Properties predicted by machine learning for possibly hypothetical materials (not simulated directly):

* chromium diphosphide on gallium nitride (000-1): ML-r²SCAN with HSE06 band edges (remark: this method failed a lab check) Schottky barrier to the conduction band 0.51 eV
* YIr on zinc oxide (10-10): ML-r²SCAN with HSE06 band edges (remark: this method failed a lab check) Schottky barrier to the conduction band -0.25 eV
* Zr3Ir on 6H-SiC(000-1): ML-r²SCAN with HSE06 band edges (remark: this method failed a lab check) Schottky barrier to the conduction band 1.08 eV
* Pt3Te4 on AlGaN2(0001): ML-r²SCAN with HSE06 band edges (remark: this method failed a lab check) Schottky barrier to the conduction band 1.18 eV
* NbSn2 on silicon(110), with segregated Hf: ML-r²SCAN with HSE06 band edges (remark: this method failed a lab check) Schottky barrier to the conduction band 0.41 eV
* YGa2 on AlGaN2(10-10): ML-r²SCAN with HSE06 band edges (remark: this method failed a lab check) Schottky barrier to the conduction band 1.74 eV
* Nb3Au on AlGaN2(000-1): ML-r²SCAN with HSE06 band edges (remark: this method failed a lab check) Schottky barrier to the conduction band 1.80 eV
* TiSi2 on F-terminated diamond(110): ML-r²SCAN with HSE06 band edges (remark: this method failed a lab check) Schottky barrier to the conduction band 0.93 eV
* ErGa3 on gallium arsenide (110): ML-r²SCAN with HSE06 band edges (remark: this method failed a lab check; 4f levels left out) Schottky barrier to the conduction band 0.55 eV
* Rh3Se8 on aluminum arsenide (001): ML-r²SCAN with HSE06 band edges (remark: this method failed a lab check) Schottky barrier to the conduction band 0.95 eV
* ruthenium dioxide on H-terminated diamond(001): ML-r²SCAN with HSE06 band edges (remark: this method failed a lab check) Schottky barrier to the conduction band 4.91 eV
* TaIr on c-BN(001): ML-r²SCAN with HSE06 band edges (remark: this method failed a lab check) Schottky barrier to the conduction band 3.33 eV
* Zr2Co on H-terminated diamond(110): ML-r²SCAN with HSE06 band edges (remark: this method failed a lab check) Schottky barrier to the conduction band 4.40 eV
* vanadium tetraphosphide on gallium phosphide (001): ML-r²SCAN with HSE06 band edges (remark: this method failed a lab check) Schottky barrier to the conduction band 1.23 eV
* Au2Pb on zinc telluride (001): ML-r²SCAN with HSE06 band edges (remark: this method failed a lab check) Schottky barrier to the conduction band 1.27 eV
* YCu2 on GaN(10-10): ML-r²SCAN with HSE06 band edges (remark: this method failed a lab check) Schottky barrier to the conduction band 1.02 eV
* YIn on Cd2SeTe(110): ML-r²SCAN with HSE06 band edges (remark: this method failed a lab check) Schottky barrier to the conduction band -0.38 eV
* MoPt2Si3 on silicon(001), with segregated Ge: ML-r²SCAN with HSE06 band edges (remark: this method failed a lab check) Schottky barrier to the conduction band 0.66 eV
* Be4B on Si(110): ML-r²SCAN with HSE06 band edges (remark: this method failed a lab check) Schottky barrier to the conduction band 0.34 eV
* Sr5Si3 on indium phosphide (001): ML-r²SCAN with HSE06 band edges (remark: this method failed a lab check) Schottky barrier to the conduction band 0.22 eV
* copper dialuminide on AlGaN2(10-10): ML-r²SCAN with HSE06 band edges (remark: this method failed a lab check) Schottky barrier to the conduction band 1.64 eV
* TiZn3 on aluminum nitride (0001): ML-r²SCAN with HSE06 band edges (remark: this method failed a lab check) Schottky barrier to the conduction band 2.63 eV
* scandium monoselenide on gallium nitride (10-10): ML-r²SCAN with HSE06 band edges (remark: this method failed a lab check) Schottky barrier to the conduction band 0.75 eV
* Mg5Ga2 on ZnO(0001): ML-r²SCAN with HSE06 band edges (remark: this method failed a lab check) Schottky barrier to the conduction band -0.48 eV